FeRu4Ga3 (P4/mmm), (001) surface; ML-DFT (r2SCAN); work function 4.39 eV
(010) BaCuPd₂Rh₄O₁₂ surface (Cmc2₁); ML-DFT-PBEsol; work function 3.60 eV
(110) NdTe₆ surface (Pm-3m); ML-DFT (r2SCAN); work function 4.73 eV
Al2S (P63/mmc), (10-12) surface; ML-r2SCAN+rVV10; work function 4.20 eV